Neural-network predictions for real and hypothetical materials

Pb$_{2}$Ag$_{2}$SiSe$_{5}$ (P$\bar{1}$) / ML-G0W0 with spin-orbit coupling / predicted energy band gap: 1.62 eV
CsKTl$_{2}$Cl$_{8}$ (I$\bar{4}$) / ML-r²SCAN+rVV10 / predicted energy band gap: 2.87 eV
bismuth selenide (Bi$_{2}$Se$_{3}$) (Pccn), point defect Cu$_\text{Bi}$, in the growth limit that most favours this defect / ML-r²SCAN with HSE06 band edges (remark: further charges may be stable) / ΔH$_{f}$ (E$_{F}$ = E$_{VBM}$ + E$_{g}$/2): 0.86 eV
Cr$_{3}$Sc electrode on ZrO$_{2}$ / ML-r2SCAN (remark: a learned potential made the glass) / unrelaxed interfacial separation energy per unit area: 4.05 J m-2
Cs3ScF6 (P4/mnc), (110) surface, from the bulk band edges / ML-HSE06 / VBM depth below vacuum: 7.60 eV
Cd$_{3}$TaSn$_{6}$ (Ia$\bar{3}$) / ML-HSE06 / heat of formation: 0.12 eV/atom
SrSO4 (P2/c), O migration by the vacancy mechanism, charge: -2, path: the easiest / ML-r²SCAN on a learned potential's paths / migration energy ΔE$_{m}$: 0.53 eV
Ta4MnAu2 (P21/m), (30-2) surface / ML-r2SCAN / surface energy γ: 2.04 J m-2
amorphous Ag$_{14}$Ge$_{21}$S$_{65}$ / ML-r²SCAN+rVV10 (remark: a learned potential made the glass) / modulus of elasticity: 24.6 GPa
Rb$_{3}$SbSe$_{3}$Te (R3c) / ML-r²SCAN+rVV10 / K$_{0}$: 14.3 GPa
La$_{6}$PdRh$_{3}$ (Cmcm) / ML-r2SCAN / intraband plasma frequency: 2.34 eV
Ge(SeO3)2 (Pa-3), Ga on Ge's site / ML-r²SCAN with HSE06 band edges (remark: further charges may be stable) / (0/-1) level relative to the valence band maximum: 1.20 eV
amorphous Si$_{0.48}$Mg$_{0.47}$Ti$_{0.05}$O$_{1.332}$N$_{0.132}$ / ML-r2SCAN (remark: a learned potential made the glass) / formation energy: -2.76 eV/atom
RbKSn2As2 (P3m1) / ML-r2SCAN / α$_{V}$/3 at 300 K: 15.7 10⁻⁶/K
ZnGe$_{2}$Cl$_{6}$ (C2/c) / ML-r²SCAN+rVV10 / predicted energy band gap: 3.86 eV
tetragonal Cu$_{2}$HgGeS$_{4}$(001)/tetragonal Ga$_{2}$AsP(100) [zincblende (110)] heterointerface / ML-r²SCAN+rVV10 with HSE06 band edges / valence band offset of Cu$_{2}$HgGeS$_{4}$ with respect to Ga$_{2}$AsP: -0.01 eV